This document contains no calculations or measurements, only machine-learned estimates of what each named method would give. Some random noise has been added.

Modelling substitutional P on the Se site as a nearest neighbour of one Mn atom adsorbed on the sheet in single-layer WSe2 with surrogate HSE06, one finds that the complex binding energy (sum of the two neutral formation energies minus that of the neutral pair) is 2.0 eV.
The surrogate HSE06 binding energy (positive if they attract) (between neutral defects) for La on Si's site next to interstitial Ti in ZrSiO4 (I41/amd) is 6.7 eV.
Surrogate HSE06 predicts the pairing energy for neutral defects (positive = bound) for the (V_Zn–Mo_Zn) defect complex in zincblende ZnS to be 4.0 eV.
Q: What is the surrogate HSE06 binding energy E_b (neutral defects, positive = bound) for the vacancy–F complex (V_Al–Fᵢ) in rhombohedral perovskite LaAlO₃? A: 1.7 eV.
The surrogate HSE06 complex binding energy (positive if bound) for neutral defects for the complex formed by a substitutional arsenic impurity at the lanthanum site and a lanthanum vacancy (AsLa–VLa) in hexagonal lanthana (P3̄m1, No. 164) is 3.72 eV.
